Surrogate-model predictions

- NbC(100)/Ti3SiC2(10-12) interface: surrogate r2SCAN+rVV10 work of separation 2.95 J/m²